At the ML-r²SCAN level, amorphous Fe81B11Ni8 (remark: a learned potential made the glass) shows a density ρ of 7.58 g/cm³.
According to ML-r²SCAN, a-Ni-Si-W (24 at.% Si and 14 at.% W, balance Ni) (remark: a learned potential made the glass) has a density ρ of 9.88 g/cm³.
According to ML-r2SCAN+rVV10, glassy Se-As (11 at.% As, balance Se) (remark: a learned potential made the glass) has a density ρ of 4.23 g/cm³.
At the ML-r2SCAN+rVV10 level, glassy hafnium aluminum zirconium oxide (Hf0.7Al0.26Zr0.04O1.87) (remark: a learned potential made the glass) shows a density ρ of 8.09 g/cm³.
At the ML-r2SCAN+rVV10 level, amorphous Sn66Ga22In12 oxide (remark: a learned potential made the glass) shows a density ρ of 6.42 g/cm³.
According to ML-r2SCAN+rVV10, amorphous Fe68La32 oxynitride with 47% N (remark: a learned potential made the glass) has a density ρ of 5.79 g/cm³.
According to ML-r2SCAN+rVV10, glassy titanium niobium oxide (Ti0.65Nb0.35O2.175) (remark: a learned potential made the glass) has a density ρ of 4.18 g/cm³.
At the ML-r2SCAN+rVV10 level, glassy indium zinc strontium oxide (In0.57Zn0.24Sr0.19O1.285) (remark: a learned potential made the glass) shows a density ρ of 6.12 g/cm³.
At the ML-r2SCAN+rVV10 level, glassy indium aluminum tin oxide (In0.71Al0.18Sn0.11O1.555) (remark: a learned potential made the glass) shows a density ρ of 6.31 g/cm³.
At the ML-r2SCAN+rVV10 level, glassy Si-As-Ge (9 at.% As and 4 at.% Ge, balance Si) (remark: a learned potential made the glass) shows a density ρ of 3.72 g/cm³.
At the ML-r2SCAN+rVV10 level, glassy IGTO (In:Ga:Sn = 69:18:13) (remark: a learned potential made the glass) shows a density ρ of 6.61 g/cm³.
At the ML-r2SCAN+rVV10 level, amorphous Si65Ni35 oxynitride with 18% N (remark: a learned potential made the glass) shows a density ρ of 3.10 g/cm³.
According to ML-r2SCAN+rVV10, glassy IGTO (Ga:In:Sn = 55:23:22) (remark: a learned potential made the glass) has a density ρ of 6.03 g/cm³.
At the ML-r2SCAN+rVV10 level, amorphous Sn58Ga26Co16 oxide (remark: a learned potential made the glass) shows a density ρ of 6.22 g/cm³.
At the ML-r²SCAN level, glassy B-Co-Zr (34 at.% Co and 18 at.% Zr, balance B) (remark: a learned potential made the glass) shows a density ρ of 6.88 g/cm³.
At the ML-r2SCAN+rVV10 level, amorphous Ca66Lu34 oxide (remark: a learned potential made the glass) shows a density ρ of 5.13 g/cm³.
According to ML-r2SCAN+rVV10, amorphous Ge14As4Te43Se39 (remark: a learned potential made the glass) has a density ρ of 4.93 g/cm³.
According to ML-r2SCAN+rVV10, glassy AlLaHfON (24.9 at.% Al, 9 at.% La, 9 at.% Hf, 33.1 at.% O and 23.9 at.% N) (remark: a learned potential made the glass) has a density ρ of 5.56 g/cm³.
According to ML-r²SCAN, a-Fe-Ga-W (20 at.% Ga and 4 at.% W, balance Fe) (remark: a learned potential made the glass) has a density ρ of 8.33 g/cm³.
At the ML-r2SCAN+rVV10 level, glassy SiHfON (38.5 at.% Si, 2.5 at.% Hf, 13.6 at.% O and 45.5 at.% N) (remark: a learned potential made the glass) shows a density ρ of 3.39 g/cm³.
At the ML-r²SCAN level, a-Fe-B-Ni (16 at.% B and 6 at.% Ni, balance Fe) (remark: a learned potential made the glass) shows a density ρ of 7.49 g/cm³.
According to ML-r2SCAN+rVV10, glassy gallium tantalum tin aluminum oxide (Ga0.39Ta0.3Sn0.21Al0.1O1.905) (remark: a learned potential made the glass) has a density ρ of 6.31 g/cm³.
According to ML-r2SCAN+rVV10, glassy Se-As-Na (21 at.% As and 19 at.% Na, balance Se) (remark: a learned potential made the glass) has a density ρ of 4.29 g/cm³.
At the ML-r²SCAN level, a-Ni-Zr (32 at.% Zr, balance Ni) (remark: a learned potential made the glass) shows a density ρ of 8.15 g/cm³.